Estimates only: a machine-learned model predicted what each named method would give, and no value below is a calculation or measurement. Some random noise has been added.

The value we adopt for the surrogate HSE neutral-pair binding energy of an added hafnium atom on top of the layer as a nearest neighbour of one manganese atom adsorbed on the sheet in ML WS2 is 3.56 eV.
We report the surrogate HSE binding energy (energy released on pairing) for neutral pair from neutral constituents for the Na(i)–Pd(i) center in cubic BAs as 1.7 eV.
If surrogate HSE is used for the F_i–Sc_i center in rhombohedral perovskite AlLaO3, the resulting pairing energy (neutral pair from neutral constituents, isolated defects minus complex) is 5.00 eV.
Modelling an Ag–Hf defect pair (Ag_Ti–Hf_Ti) in anatase titanium dioxide with surrogate HSE, one finds that the pair binding energy (neutral defects, positive means attraction) is 0.3 eV.
